However they are worded, all statements below give machine-learned estimates of the named method's results, not calculations or measurements. Some random noise has been added.

The ML-r2SCAN+rVV10 functional places the relaxed separation energy per unit area for the K(110)/TiN(110) (rock salt structure) boundary decorated with 2.6 atoms of S per square nanometre (remark: this method has passed no lab check, and failed one on pairs that react) at about 1.3 J/m².
In this work, the neutral-state binding energy for Br occupying one F site and substitutional Br on the F site side by side in fluorite CaF2 at the ML-HSE06 level is -0.7 eV.
If you need the interfacial dopant segregation energy for a single Mo interstitial where Fe (bcc) meets Ge(110) (remark: an idealized interface), ML-r2SCAN gives -2.67 eV.
For a system consisting of a defect pair in SiGe, ordered as zinc blende (the real alloy is random) with the P-on-Si substitution next to the Cu-on-Si substitution (remark: all defects neutral), the ML-HSE06 defect-defect binding energy is 1.01 eV.
Modelling one Sb atom in place of a host N atom with a single As atom replacing N as its nearest neighbour in wurtzite GaN with ML-HSE06, one finds that the pair binding strength (energy by which the neutral pair lies below its separate neutral constituents) is 0.5 eV.
Applied to a layer of Cu(111) on a substrate of In2O3(01-12) (corundum structure) with Cl impurities at 2.4e14 cm⁻² sandwiched between them (remark: not checked against measurements), ML-r2SCAN gives the relaxed separation energy per unit area as 0.3 J/m2.
The predicted interface segregation energy for substitutional Ge at the plane of contact between TiCu2Al and Si(111) (remark: an idealized interface), using ML-r2SCAN, is 0.0 eV.
ML-r2SCAN+rVV10 interfacial work of separation for the interface between Ca(111) and Sc2O3(110) (bixbyite structure) containing 13.2 atoms of H per square nanometre (remark: this method failed a lab check: a work of adhesion's change between two substrates): about 1.35 J/m².
For As at a site normally held by Si at an interface site in the Re (hcp)/Si(110) stack (remark: an idealized interface), we find the ML-r2SCAN best-site segregation energy to be -0.5 eV.
Result for Rh(001) on ZrSiO4(101) (zircon structure) with H at a dose of 6.8e14 cm^-2 where the two meet (remark: this method failed a lab check: a work of adhesion's change between two substrates), ML-r2SCAN+rVV10 level, impurity-modified work of separation: about 1.63 J/m2.
Method: ML-HSE06; property: binding energy (neutral pair relative to its separate neutral parts, positive if bound); structure: B substituting for Ge adjacent to a single Mn atom replacing Si in SiGe, ordered as zinc blende (the real alloy is random); value: -0.2 eV.
Note on the Ta interstitial at the junction of La and Ge(110) (remark: an idealized interface): dopant segregation energy (best interface site relative to the semiconductor interior, negative if the interface is preferred) with ML-r2SCAN is about -2.70 eV.
ML-r2SCAN | Zn substituting for Ge in the interfacial region of Ni2Si/Ge(111) (remark: an idealized interface) | dopant segregation energy (positive if the dopant prefers the semiconductor interior to every interface site) | -1.0 eV
The ML-HSE06 number for the capture energy (drop in energy on adding one neutral interstitial to the neutral cluster) of one Pt atom in an interstitial position added to a vacant site bordered by one In in substitutional positions in germanium is 3.1 eV.
For a single N interstitial bound to a vacancy decorated with two Be on adjacent substitutional sites in Si (Fd-3m), ML-HSE06 gives the interstitial binding energy (relative to the existing neutral cluster and a distant neutral interstitial, positive if bound) as 4.6 eV.
